Estimates, from a fitted model

The ML-estimated elastic constant C11 of LiZnF3 is usually quoted as 128 GPa.